Rough figures, taken from calculations and perturbed at random

* silicon, Ga on Si's site next to interstitial Si: approximate HSE06 (remark: Ga_Si–Si_i(+1) has rearranged away from the named sites) binding energy (positive if they attract) (Fermi level at mid-gap) 1.81 eV